Within ML-r2SCAN, Pb3SeS2 [I4/mmm, tetragonal] (at 300 K) is found to have an isotopically pure lattice thermal conductivity of 1.36 W/(m K).
Cu(NO3)2 [R-3, rhombohedral] (at 300 K) was studied in ML-r2SCAN+U, where its isotopically pure lattice thermal conductivity equals 2.05 W/(m K).
DyInO3 [Pnma] (temperature: 300) was studied in ML-r2SCAN+rVV10, where its mean lattice thermal conductivity with one isotope of each element at 300 K by the Boltzmann equation in r2SCAN equals 2.28 W/(m K).
Within ML-r2SCAN, Gd3Sc4In2Rh3O18 [P63cm] (temperature: 300) is found to have a mean lattice thermal conductivity with one isotope of each element at 300 K by the Boltzmann equation in r2SCAN of 6.9 W/(m K).
Within ML-r2SCAN, AlGe2C2N [R3m, rhombohedral] (temperature: 300) is found to have a mean lattice thermal conductivity with one isotope of each element at 300 K by the Boltzmann equation in r2SCAN of 254 W/(m K).
K2RbYV2SiO10 [P-1] (temperature: 300) was studied in ML-r2SCAN+D4, where its mean lattice thermal conductivity with one isotope of each element at 300 K by the Boltzmann equation in r2SCAN equals 1.11 W/(m K).
Li3PO4 [P2/c, monoclinic] (at 300 K) was studied in ML-r2SCAN, where its isotopically pure lattice thermal conductivity equals 9.5 W/(m K).
C18H24O2 [P-31m, trigonal] (temperature: 300) was studied in ML-r2SCAN, where its mean lattice thermal conductivity with one isotope of each element at 300 K by the Boltzmann equation in r2SCAN equals 1.98 W/(m K).
YBO3 [R-3c, rhombohedral] (temperature: 300) was studied in ML-r2SCAN, where its mean lattice thermal conductivity with one isotope of each element at 300 K by the Boltzmann equation in r2SCAN equals 7.3 W/(m K).
Sr5Al10Cu2Te22Pb [P-42m, tetragonal] (at 300 K) was studied in ML-r2SCAN+rVV10, where its isotopically pure lattice thermal conductivity equals 0.60 W/(m K).
Within ML-r2SCAN, Dy2W3O12 [P1, triclinic] (at 300 K) is found to have an isotopically pure lattice thermal conductivity of 1.52 W/(m K).
MgCd2S3 [R3m] was studied in ML-r2SCAN+rVV10, where its mean lattice thermal conductivity with one isotope of each element at 300 K by the Boltzmann equation in r2SCAN equals 8.7 W/(m K).
LaIn16Ni7O40 [C2221] (at 300 K) was studied in ML-r2SCAN+U, where its isotopically pure lattice thermal conductivity equals 5.4 W/(m K).
Within ML-r2SCAN, SrTiSn3O9 [P-6] is found to have a mean lattice thermal conductivity with one isotope of each element at 300 K by the Boltzmann equation in r2SCAN of 4.3 W/(m K).
Within ML-r2SCAN, Zn2BeWN4 [Pmn21, orthorhombic] (temperature: 300) is found to have a mean lattice thermal conductivity with one isotope of each element at 300 K by the Boltzmann equation in r2SCAN of 28.8 W/(m K).
Within ML-r2SCAN, LaPdSbO6 [P312, trigonal] (at 300 K) is found to have an isotopically pure lattice thermal conductivity of 8.7 W/(m K).
Zn2NI [Pna21, orthorhombic] (temperature: 300) was studied in ML-r2SCAN+rVV10, where its mean lattice thermal conductivity with one isotope of each element at 300 K by the Boltzmann equation in r2SCAN equals 1.28 W/(m K).
Cr2VS4 [C2/m, monoclinic] (at 300 K) was studied in ML-r2SCAN, where its isotopically pure lattice thermal conductivity equals 14.1 W/(m K).
Within ML-r2SCAN+rVV10, La3InSiTe7 [P63] (at 300 K) is found to have an isotopically pure lattice thermal conductivity of 0.83 W/(m K).
Within ML-r2SCAN, BiAl3Te6 [P-1] is found to have a mean lattice thermal conductivity with one isotope of each element at 300 K by the Boltzmann equation in r2SCAN of 0.87 W/(m K).
Ag2BeSiSe3S [Cm, monoclinic] (at 300 K) was studied in ML-r2SCAN, where its isotopically pure lattice thermal conductivity equals 0.93 W/(m K).
Within ML-r2SCAN+rVV10, Ag2MoS4 [I-42m, tetragonal] is found to have a mean lattice thermal conductivity with one isotope of each element at 300 K by the Boltzmann equation in r2SCAN of 1.83 W/(m K).
CsInMo2O8 [P21/m, monoclinic] (at 300 K) was studied in ML-r2SCAN, where its isotopically pure lattice thermal conductivity equals 1.06 W/(m K).
ZrNb6CrSn4O28 [P-1, triclinic] was studied in ML-r2SCAN, where its mean lattice thermal conductivity with one isotope of each element at 300 K by the Boltzmann equation in r2SCAN equals 4.6 W/(m K).
CuMg31O32 [P4/mmm, tetragonal] (at 300 K) was studied in ML-r2SCAN+U, where its isotopically pure lattice thermal conductivity equals 27.0 W/(m K).
Within ML-r2SCAN, Zn2PCl [I-42d, tetragonal] is found to have a mean lattice thermal conductivity with one isotope of each element at 300 K by the Boltzmann equation in r2SCAN of 1.28 W/(m K).
Sr2GaCu4AuS6 [P1] was studied in ML-r2SCAN, where its mean lattice thermal conductivity with one isotope of each element at 300 K by the Boltzmann equation in r2SCAN equals 0.60 W/(m K).
Within ML-r2SCAN, Co2B3O6N [P3m1] is found to have a mean lattice thermal conductivity with one isotope of each element at 300 K by the Boltzmann equation in r2SCAN of 37 W/(m K).
Within ML-r2SCAN+rVV10, CsRb3Cu2As2 [Pm, monoclinic] (at 300 K) is found to have an isotopically pure lattice thermal conductivity of 0.64 W/(m K).
ScNbO4 [C2/c, monoclinic] (at 300 K) was studied in ML-r2SCAN, where its isotopically pure lattice thermal conductivity equals 4.4 W/(m K).
Sr2CaSi2O7 [P-421m, tetragonal] (at 300 K) was studied in ML-r2SCAN, where its isotopically pure lattice thermal conductivity equals 1.77 W/(m K).
Al4P2O9 [Pbam, orthorhombic] (at 300 K) was studied in ML-r2SCAN, where its isotopically pure lattice thermal conductivity equals 22.0 W/(m K).